Estimates for ideal, clean interfaces

{"formula": "AlP(100) (F-43m)/ZnSiAs₂(100) (I-42d) junction", "xc": "estimated r²SCAN+rVV10", "W_sep [J m⁻²]": 1.83}
{"formula": "HfB₂(11-20) (P6/mmm)/HfZrO₄(101) (P-1) [baddeleyite (-101)] junction", "xc": "estimated r²SCAN+rVV10", "remark": "this method failed a lab check: work of separation", "W_sep [J m⁻²]": 3}
{"formula": "PtSn(10-11) (P6₃/mmc)/Ti₄O₅(001) (I4/m) junction", "xc": "estimated r²SCAN+rVV10", "W_sep [J m⁻²]": 2.21}
{"formula": "I4/mmm La2BiO2(103) on P63/mmc Hf(10-11)", "xc": "estimated r²SCAN+rVV10", "W_sep [J m⁻²]": 2.28}
{"formula": "TlErS₂(0001) (R-3m)/CdBr₂(0001) (P6₃mc) junction", "xc": "estimated r²SCAN+rVV10", "W_sep [J m⁻²]": 0.18}
{"formula": "TmAu(100) (Pm-3m)/Ag(100) (Fm-3m) junction", "xc": "estimated r²SCAN+rVV10", "W_sep [J m⁻²]": 2.48}
{"formula": "YZn(100) (Pm-3m)/LuPd(100) (Pm-3m) junction", "xc": "estimated r²SCAN+rVV10", "W_sep [J m⁻²]": 3.49}
{"formula": "Li(110)/corundum-type Al₂O₃(11−20) interface", "xc": "estimated r²SCAN+rVV10", "remark": "this method failed a lab check: a work of adhesion's change between two substrates", "W_sep [J m⁻²]": 1.5}